# Approximate values from a learned model for real and hypothetical materials

Task: estimate the ML-HSE06 hybrid DFT result for amorphous Si67La19Ta14 oxynitride with 28% N (remark: a learned potential made the glass).
Answer: estimated bandgap energy with band tails included 3.96 eV

Q: What does ML-r2SCAN meta-GGA give for Zn2CoSn (No. 139)?
A: The αV/3 at 300 K is 19.7 10⁻⁶/K.